Estimated by a model fitted to DFT

Compound  Method  Remark  Ideal work of separation [J/m²]
Ho (0001) on a tetragonal HfO2 (001) substrate  ML-estimated r2SCAN+rVV10  this method failed a lab check: work of separation  2.19
Hf3Te2 (001) on a GdNbO4 (010) substrate  ML-estimated r2SCAN+rVV10  this method failed a lab check: work of separation  0.41
Al(111) on TiSi2(010) (C54 structure)  ML-estimated r2SCAN+rVV10  this method has passed no lab check, and failed one on pairs that react  2.33
LaSn3 (110) on a tetragonal BaTiO3 (100) substrate  ML-estimated r2SCAN+rVV10  this method failed a lab check: work of separation  1.41
Pd7Se4 (100) on a Fe (100) substrate  ML-estimated r2SCAN+rVV10  -  2.73
CaMg2As2 (0001) on an InP (111)B substrate  ML-estimated r2SCAN+rVV10  -  1.27
Fm-3m Ca(100) on P4/nmm LaOCl(001)  ML-estimated r2SCAN+rVV10  this method failed a lab check: work of separation  0.47
FeNi3 (111) on a TaGe2 (0001) substrate  ML-estimated r2SCAN+rVV10  -  3.87
antifluorite-structured Na2O (111) covered by Cu3Au (111)  ML-estimated r2SCAN+rVV10  this method failed a lab check: a work of adhesion's change between two substrates  0.61
Na(110) on Al-ended AlB2(0001) (aluminium diboride structure)  ML-estimated r2SCAN+rVV10  this method has passed no lab check, and failed one on pairs that react  0.95
Im-3m W(111) on P-6m2 TaN(10-11)  ML-estimated r2SCAN+rVV10  -  5.38
I4/mmm In(101) on P-62m Pt2Ge(11-21)  ML-estimated r2SCAN+rVV10  -  2.15